Estimated by a model fitted to DFT

{"formula": "PdSb2(100) [Pa-3]/LaMg(100) [Pm-3m] junction", "xc": "estimated r2SCAN+rVV10", "work of separation [J/m²]": 2.23}
{"formula": "I4/mmm TiGa3(101) on I-42d CaGeN2(110)", "xc": "estimated r2SCAN+rVV10", "remark": "this method failed a lab check: work of separation", "work of separation [J/m²]": 2.08}
{"formula": "YScO3(001) [Pnma]/Sm2O2S(01-11) [P-3m1] junction", "xc": "estimated r2SCAN+rVV10", "work of separation [J/m²]": 1.36}
{"formula": "CaO2(001) [I4/mmm]/Ca3PN(100) [Pm-3m] junction", "xc": "estimated r2SCAN+rVV10", "work of separation [J/m²]": 1.75}
{"formula": "PrCd(111) [Pm-3m]/Ti5Se4(100) [I4/m] junction", "xc": "estimated r2SCAN+rVV10", "work of separation [J/m²]": 1.29}
{"formula": "Mo2C(101) [Pbcn]/TaB(001) [Cmcm] junction", "xc": "estimated r2SCAN+rVV10", "work of separation [J/m²]": 4.95}
{"formula": "Ge2ON2(110) [Cmc21]/BiO2(100) [C2/c] junction", "xc": "estimated r2SCAN+rVV10", "work of separation [J/m²]": 1.75}
{"formula": "In(110) [I4/mmm]/Ca4As2O(101) [I4/mmm] junction", "xc": "estimated r2SCAN+rVV10", "remark": "this method failed a lab check: work of separation", "work of separation [J/m²]": 0.98}